Approximate values from a learned model for known or invented materials (not calculations):

Compound  Symmetry  Case  Functional  Remark  Result
Co3O4  P2_1/c, no. 14  -  ML-r2SCAN+U  -  shear elastic modulus 105 GPa
(001)-oriented AgTaF6 surface  I4/mmm, no. 139  from the bulk band edges  ML-HSE06  -  E_vac − E_VBM 8.60 eV
Si0.75Ta0.19Y0.06OxNy glass (N/(N+O) = 0.25)  -  -  ML-HSE06  a learned potential made the glass  estimated Eg including tail states 3.63 eV
β-(Al0.375Ga0.625)2O3/β-(In0.125Ga0.875)2O3 heterojunction on a (−201) β-Al0.25In0.25Ga1.5O3 substrate  -  -  an ML model of a dielectric-dependent hybrid with spin–orbit coupling  this method failed a lab check  electron barrier from β-Al0.75Ga1.25O3 into β-In0.25Ga1.75O3 -0.56 eV
RuO2 contact on 4H-SiC(000-1)  -  -  ML-r²SCAN  -  interfacial energy per unit area (γ_int) -3.48 J/m^2
R-3m CdCl2(0001) on P63/mmc LiO(0001)  -  -  ML-r2SCAN+rVV10 with HSE06 band edges  -  hole barrier from CdCl2 into LiO -3.83 eV
CsRb3Y4Cd4Se12  Cm, no. 8  Li replacing Cd  ML-r2SCAN+rVV10 with HSE06 band edges  further charges may be stable  transition level ε(−/0) measured from the VBM 0.35 eV
CsCl-type BaS  -  neutral Ba vacancy, Ba-rich regime  ML-r²SCAN  -  defect formation enthalpy ΔHf 5.66 eV
Zr0.77Mg0.11La0.1Hf0.02O1.84 glass  -  -  ML-r2SCAN+rVV10  a learned potential made the glass  dens. 5.51 g/cm3
(30-1)-oriented LuAl31Sb16As16 surface  C2, no. 5  -  ML-r²SCAN  -  surface energy γ 0.72 J/m^2
Ni3Mo2W4O21  C2/c, no. 15  -  ML-r2SCAN+rVV10  -  estimated electronic band gap 2.33 eV
Ca3ZrTa3N8  R-3m, no. 166  -  ML-r²SCAN  -  electrical resistivity at 300 K 61 uOhm cm
CuBe2YTe4  P42/m  (101) surface  ML-r2SCAN+rVV10  -  E_vac − E_VBM 5.07 eV
Pd6AlSn2  P-62m  (10-10) surface  ML-RPBE  -  DFT-RPBE CO adsorption energy -0.95 eV
LaBiO2F2  P-4m2, no. 115  one bismuth and one lanthanum atom with their lattice sites swapped, charge: 0  ML-r²SCAN  -  close anti-site pair energy -0.02 eV
Mg  P6/mmm, no. 191  dilute-limit Co incorporation  ML-r²SCAN  -  impurity solution energy relative to its pure element 0.73 eV
(0001)-oriented Cs2Ir2Cd surface  R-3m, no. 166  -  ML-r²SCAN  -  r²SCAN adsorption energy of H -0.09 eV
AgAlO2(11-20)/GaPO4(10-10) junction, fit 3  -  -  ML-r2SCAN+rVV10 with HSE06 band edges  -  hole barrier from AgAlO2 into GaPO4 3.85 eV
Na8SrCa3Ge4O16  P-1, no. 2  -  ML-r²SCAN  -  bulk elastic modulus 69 GPa
La3RhTe3  I4_132, no. 214  -  ML-HSE06  -  estimated electronic band gap 0.68 eV
Ga(010) in contact with Zr-ended CaZrO3(010)  -  -  ML-r2SCAN+rVV10  this method failed a lab check  ideal work of separation (W_sep) 0.97 J/m^2
Cr2RhN  P-6m2  -  ML-r²SCAN  -  shear elastic modulus 127 GPa
Si0.49Y0.28Ti0.23O1.86 glass  -  -  ML-r²SCAN  a learned potential made the glass  form. energy -3.21 eV atom⁻¹
ZnSe(100)/rhombohedral CuAlO2(01-12) junction  -  -  ML-r2SCAN+rVV10 with HSE06 band edges  -  hole barrier from ZnSe into CuAlO2 0.81 eV